Machine-learning estimates for known or invented materials:

Calculations on the R-3m TlSbTe₂ (10-14)/P-4m2 InAlP₂ (100) [zincblende (110)] interface with ML-r²SCAN+rVV10 with HSE06 band edges yield an Ev(film) - Ev(substrate) of 0.82 eV.
Calculations on amorphous Ge30Sb10Te60 with ML-r²SCAN+D3 (remark: a learned potential made the glass) yield a predicted electronic gap not counting tail states of 0.92 eV.
With ML-DD-RSH-CAM, we obtain for Zr_Y in Cs₃Y(PO₄)₂ (P2₁, No. 4) (remark: further charges may be stable) a transition level ε(0/1+) measured from the VBM of 7.04 eV.
Calculations on PrAuB (P-62m) with ML-DFT-r2SCAN yield a ρ(300 K) of 97 μΩ-cm.
With ML-r²SCAN+rVV10 with HSE06 band edges, we obtain for Mg_In in ordered AgIn₀.₅Al₀.₅Se₂ (I-4, No. 82) (defect formation energy minimized over growth conditions) (remark: further charges may be stable) a defect formation energy with EF halfway between the VBM and CBM of 0.32 eV.
Calculations on SrAg₂TiS₄ (strontium silver titanium sulfide) (P2/c, No. 13) with ML-DFT-r2SCAN yield a total (electronic + ionic) dielectric constant of 21.0.
Calculations on the (10-11) surface of Tb2TeSe2 (P-3m1) with ML-DFT-r2SCAN (remark: 4f levels left out) yield a valence band maximum below the vacuum level of 5.65 eV.
With ML-HSE06+SOC, we obtain for the Sb₀.₆₅₆₂₅Ge₀.₃₄₃₇₅–Si₀.₅Ge₀.₅ heterointerface, strained to Si₀.₅Ge₀.₅ (001) (remark: this method failed a lab check) an Ec(second layer) - Ec(first layer) of -0.05 eV.
Calculations on ScGe3 (Pm-3m) with ML-DFT-r2SCAN yield an E_f of -0.22 eV atom⁻¹.
Calculations on Pd₃As₂Se₈ (P-3m1, No. 164) with ML-r²SCAN+rVV10 (remark: without LO-TO splitting) yield a top zone-centre optical mode of 339 cm-1.
With ML-DFT-r2SCAN, we obtain for neutral V_S in GeB₂S₄ (Cccm, No. 66) (S-rich chemical potentials) a formation energy E_f of 2.75 eV.
Calculations on amorphous In81Al10Si9 oxide with ML-r²SCAN+rVV10 (remark: a learned potential made the glass) yield a mass per unit volume of 6.20 g/cc.
Calculations on a film of crystalline Ni₃Pd on amorphous HfO₂ with ML-DFT-r2SCAN (remark: a learned potential made the glass; this method failed a lab check) yield an effective work function of the metal on the dielectric of 4.68 eV.
With ML-r²SCAN+rVV10, we obtain for the interface between Sr (111) and Co-terminated CoSi (111) (FeSi structure) (remark: this method failed a lab check) a work of separation of 2.35 J/m².
Calculations on intermetallic Zr₂Ga₃Zn₅ (Pmmn, No. 59) with ML-DFT-r2SCAN yield an E_f of -0.37 eV atom⁻¹.
Calculations on a neutral O vacancy in GaBC2O6 (Pccn) (O-rich) with ML-DFT-r2SCAN yield a formation energy E_f of 4.23 eV.